A fitted model's guesses for real and hypothetical materials (not first-principles results):

SrPt₄B in P6/mmm
functional: ML-r²SCAN
unscreened plasma frequency: 4.23 eV

TeW₇ in Im3̄m
functional: ML-r²SCAN
compression modulus: 214 GPa

Y₃In₂P₆N₃ in Imm2, (010)-oriented surface
functional: ML-r²SCAN
WF: 4.22 eV

YScO₃ in P6₃cm, N incorporated on the O sublattice, optimal growth conditions for forming the defect
functional: ML-r2SCAN with HSE06 band edges
remark: further charges may be stable
formation energy (EF = Eg/2): 1.51 eV

Al in P6₃/mmc, dilute-limit Si incorporation
functional: ML-r²SCAN
solution energy E_sol (elemental solute reference): 0.67 eV

interface of ZnₓCd₁₋ₓSe (x = 0.6875) with InₓAl₁₋ₓP (x = 0.5), (110) orientation, at the in-plane lattice constant of GaAs
functional: ML-HSE06 + spin-orbit coupling
remark: this method failed a lab check
valence-band edge of Zn₀.₆₈₇₅Cd₀.₃₁₂₅Se above that of In₀.₅Al₀.₅P: -0.08 eV

FeAs₂N₄H₈Sn₄ in P2₁
functional: ML-r2SCAN+rVV10
formation energy: -0.20 eV per atom

Zn2GeSiP4 in I-4, Al on Zn's site
functional: ML-r2SCAN with HSE06 band edges
remark: further charges may be stable
(+/0) defect level above the top of the valence band: 1.85 eV